Surrogate-model predictions

| Formula | Functional | Work of separation [J/m2] |
|---|---|---|
| CsCl-type PrCd(110)/cubic TiIr3(110) | estimated r2SCAN+rVV10 | 4.36 |